Rough figures, taken from calculations and perturbed at random

Task: estimate the approximate HSE06 result for Sr on Hf's site next to Zr on Hf's site in monoclinic HfO2 (space group P21/c).
Answer: pairing energy for Sr_Hf[-] + Zr_Hf[0] ⇌ (Sr_Hf–Zr_Hf)[-] (positive means attraction) 0.31 eV

Q: What does approximate HSE06 give for B on Ga's site next to a vacancy of Ga in wurtzite GaN (space group P63mc) (remark: B_Ga–v_Ga can rearrange into a lower defect)?
A: The pairing energy for B_Ga[0] + V_Ga[0] ⇌ (B_Ga–V_Ga)[0] (positive means attraction) is 0.32 eV.

Q: What does approximate HSE06 give for Mg on Al's site next to a vacancy of N in wurtzite AlN (space group P63mc)?
A: The pairing energy for Mg_Al[-] + V_N[2+] ⇌ (Mg_Al–V_N)[+] (positive means attraction) is 1.77 eV.

Task: estimate the approximate HSE06 result for a Ge-on-Al substitution adjacent to an Al vacancy in alpha-aluminum oxide (space group R-3c, #167) (remark: Ge_Al–v_Al can rearrange into a lower defect; v_Al can rearrange into a lower defect).
Answer: pairing energy for Ge_Al[+] + V_Al[2-] ⇌ (Ge_Al–V_Al)[-] (positive means attraction) 1.03 eV

Task: estimate the approximate HSE06 result for a C-on-O substitution adjacent to a Fe-on-Ga substitution in monoclinic gallium(III) oxide (remark: the host may rearrange around C_O–Fe_Ga(+6); C_O–Fe_Ga(+6) may not be converged; the host may rearrange around C_O–Fe_Ga(+5); C_O–Fe_Ga(+5) may not be converged).
Answer: (6+/5+) thermodynamic transition level above the valence band edge 1.4 eV

Task: estimate the approximate HSE06 result for Ti on Zr's site next to a vacancy of Zr in monoclinic ZrO2 (space group P21/c) (remark: the host may rearrange around Ti_Zr–v_Zr(-2); Ti_Zr–v_Zr can rearrange into a lower defect).
Answer: (2-/4-) thermodynamic transition level above the valence band edge 1.89 eV

Task: estimate the approximate r2SCAN result for N-vacancy-assisted migration of N-site S in ZrN (zirconium mononitride) (space group Fm-3m, #225) (rock-salt).
Answer: migration barrier for 3D percolation 3.92 eV

Task: estimate the approximate HSE06 result for Ar hopping between interstitial positions in Y2O3 (yttria) (space group Ia-3, #206) (bixbyite, q = 0).
Answer: migration barrier for 3D percolation 1.76 eV

Q: What does approximate HSE06 give for antisite As on the Ga sublattice adjacent to a Sn-on-Ga substitution in zinc-blende gallium(III) arsenide?
A: The pairing energy for E_F = E_v + E_g/2 (positive means attraction) is -0.36 eV.

Q: What does approximate HSE06 give for N on O's site next to Zr on In's site in bixbyite In2O3 (space group Ia-3)?
A: The pairing energy for n-type limit, E_F = E_c (positive means attraction) is 0.59 eV.

Task: estimate the approximate HSE06 result for As hopping between interstitial positions in GeO2 (germania) (space group P3121, #152) (α-quartz, q = +3).
Answer: migration energy barrier along the [0 1 0] direction 1.43 eV

Q: What does approximate HSE06 give for a Sn-on-Zn substitution adjacent to a Zn vacancy in wurtzite zinc(II) oxide?
A: The pairing energy for Sn_Zn[2+] + V_Zn[0] ⇌ (Sn_Zn–V_Zn)[2+] (positive means attraction) is 0.85 eV.

Task: estimate the approximate HSE06 result for a F-on-S substitution adjacent to a S vacancy in 2H-molybdenum disulphide (space group P63/mmc, #194).
Answer: pairing energy for neutral pair from neutral constituents (positive means attraction) 0.42 eV

Task: estimate the approximate HSE06 result for a P-on-Si substitution adjacent to a P-on-Si substitution in zircon-type hafnium orthosilicate.
Answer: (2+/0) thermodynamic transition level above the valence band edge 5.24 eV

Q: What does approximate HSE06 give for Al hopping between interstitial positions in WS2 (tungsten disulphide) (space group P63/mmc, #194) (bulk 2H, q = +1) (remark: r2SCAN's barrier changed by -0.12 eV from the smaller supercell to the larger, so it may not be converged in the cell's size)?
A: The migration barrier within the (0 0 1) plane is 1.33 eV.

Task: estimate the approximate HSE06 result for a Sn-on-Ge substitution adjacent to a Si vacancy in zinc-blende Si0.5Ge0.5 (space group F-43m, #216) (alloy with ordered site occupancy) (remark: Sn_Ge(0) can rearrange into a lower defect).
Answer: pairing energy for Sn_Ge[0] + V_Si[-] ⇌ (Sn_Ge–V_Si)[-] (positive means attraction) 0.89 eV

Q: What does approximate HSE06 give for a B-on-Si substitution adjacent to antisite N on the O sublattice in Si2N2O (disilicon dinitride oxide) (space group Cmc21, #36)?
A: The pairing energy for neutral pair from neutral constituents (positive means attraction) is 1.07 eV.

Task: estimate the approximate HSE06 result for a N-on-C substitution adjacent to a Si vacancy in β-silicon carbide (remark: v_Si can rearrange into a lower defect).
Answer: pairing energy for neutral pair from neutral constituents (positive means attraction) 2.68 eV

Q: What does approximate HSE06 give for a vacancy of Si next to interstitial O in diamond cubic Si (space group Fd-3m)?
A: The acceptor ionization energy (0/-) is 1.07 eV.

Task: estimate the approximate r2SCAN result for Al hopping between interstitial positions in CdTe (cadmium telluride) (space group F-43m, #216) (zinc-blende, q = +1).
Answer: migration barrier for 3D percolation 0.28 eV

Task: estimate the approximate HSE06 result for Nb on Ti's site next to a vacancy of O in tetragonal SrTiO3 (space group I4/mcm) (remark: sensitive to the host's soft mode; the perfect host can distort, which the reference lacks).
Answer: pairing energy for Nb_Ti[+] + V_O[2+] ⇌ (Nb_Ti–V_O)[3+] (positive means attraction) -0.56 eV

Q: What does approximate HSE06 give for a Cd-on-Ga substitution adjacent to an O-on-P substitution in zinc-blende gallium(III) phosphide?
A: The pairing energy for neutral pair from neutral constituents (positive means attraction) is 2.57 eV.

Q: What does approximate HSE06 give for a C substitutional adjacent to a S substitutional in diamond-cubic germanium?
A: The pairing energy for C_Ge[0] + S_Ge[+] ⇌ (C_Ge–S_Ge)[+] (positive means attraction) is 0.77 eV.

Q: What does approximate r2SCAN give for Co hopping between interstitial positions in La2O3 (lanthana) (space group P-3m1, #164) (hexagonal, q = 0, unpaired electrons: 1)?
A: The migration barrier within the (0 0 1) plane is 0.99 eV.

Q: What does approximate HSE06 give for Ti on Mg's site next to a vacancy of Mg in MgO (space group Fm-3m)?
A: The (+/0) thermodynamic transition level above the valence band edge is 0.63 eV.

Task: estimate the approximate HSE06 result for Se on P's site next to a vacancy of P in zinc-blende InP (space group F-43m).
Answer: pairing energy for p-type limit, E_F = E_v (positive means attraction) -0.33 eV

Task: estimate the approximate HSE06 result for a C-on-As substitution adjacent to a Si-on-In substitution in CuAu-type In0.5Ga0.5As (alloy with ordered site occupancy) (remark: C_As–Si_In(0) can rearrange into a lower defect).
Answer: pairing energy for C_As[-] + Si_In[+] ⇌ (C_As–Si_In)[0] (positive means attraction) 0.39 eV

Task: estimate the approximate HSE06 result for a Mg-on-Si substitution adjacent to the Cu interstitial in quartz (silicon dioxide) (space group P3221, #154) (remark: Mg_Si–Cu_i(+1) can rearrange into a lower defect; Mg_Si–Cu_i(0) can rearrange into a lower defect; Mg_Si–Cu_i can rearrange into a lower defect).
Answer: (+/0) thermodynamic transition level above the valence band edge 0.98 eV

Q: What does approximate r2SCAN give for Ti migration by the interstitial mechanism in BAs (space group F-43m) (zinc-blende, charge 0, unpaired electrons: 2)?
A: The migration barrier for 3D percolation is 2.91 eV.

Q: What does approximate HSE06 give for O migration by the vacancy mechanism in C (space group Fd-3m) (diamond-cubic, on C's site, paired with a vacancy of C, charge -1, unpaired electrons: 3) (remark: The lowest form's or the saddle's largest moves, in the smaller cell and then in HSE06, add up to over 0.8 Å, so HSE06's value is less sure; If the spin changes on the way, to 1 unpaired electrons, the barrier in r2SCAN could be as low as 4.81 eV; If the spin changes on the way, to 1 unpaired electrons, the barrier in HSE06 could be as low as 5.16 eV)?
A: The migration barrier for 3D percolation is 5.72 eV.

Q: What does approximate r2SCAN give for Co-vacancy-assisted migration of Co-site Cu in CoSi2 (cobalt disilicide) (space group Fm-3m, #225) (fluorite-type)?
A: The migration barrier for 3D percolation is 2.46 eV.

Task: estimate the approximate HSE06 result for the F interstitial adjacent to the F interstitial in InGaZnO4 (IGZO) (space group P2/m, #10) (alloy with ordered site occupancy) (remark: F_i can rearrange into a lower defect).
Answer: pairing energy for F_i[-] + F_i[-] ⇌ (F_i–F_i)[2-] (positive means attraction) 0.38 eV